Surrogate-model predictions

- monoclinic HfO2, one Li atom in an interstitial position adjacent to an interstitial H atom: estimated HSE06 pair binding energy at total charge -2 0.06 eV